Calculated results with some random noise added

* monoclinic hafnium oxide, Ta$_\text{Hf}$-N$_\text{i}$ pair: approximate hybrid DFT (HSE06) (remark: Ta_Hf–N_i can rearrange into a lower defect; N_i can rearrange into a lower defect) pairing energy for (Ta$_\text{Hf}$-N$_\text{i}$)$^{••}$ from Ta$_\text{Hf}^{•}$ + N$_\text{i}^{•}$ (energy cost of separating the pair) -0.48 eV
* α-quartz silica, Al$_\text{Si}$-S$_\text{O}$ pair: approximate hybrid DFT (HSE06) pairing energy for (Al$_\text{Si}$-S$_\text{O}$)′ from Al$_\text{Si}$′ + S$_\text{O}^{×}$ (energy cost of separating the pair) 0.35 eV
* diamond cubic silicon, Sb$_\text{Si}$-Zn$_\text{Si}$ pair: approximate hybrid DFT (HSE06) pairing energy for Fermi level at the conduction band minimum (energy cost of separating the pair) 1.15 eV
* wurtzite GaN (P63mc), Be on Ga's site next to interstitial F: approximate hybrid DFT (HSE06) (remark: Be_Ga–F_i can rearrange into a lower defect; F_i can rearrange into a lower defect) pairing energy for (Be$_\text{Ga}$-F$_\text{i}$)′ from Be$_\text{Ga}$′ + F$_\text{i}^{×}$ (energy cost of separating the pair) 0.77 eV
* 4H-SiC (P63mc), Ge on Si's site next to P on C's site: approximate hybrid DFT (HSE06) pairing energy for Fermi level at the valence band maximum (energy cost of separating the pair) 0.08 eV